# Learned estimates of DFT results for known or invented materials (not calculations)

crystal & method & remark & result \\
\hline
a-Si0.8P0.2O1.38N0.35 on GaN & ML-r2SCAN with hybrid band edges & a learned potential made the glass; this method failed a lab check & electron barrier 3.8 eV \\
non-crystalline silicon tantalum oxynitride (Si0.91Ta0.09O0.818N0.818) & ML-r2SCAN+rVV10 & a learned potential made the glass & density 3.4 g/cm³ \\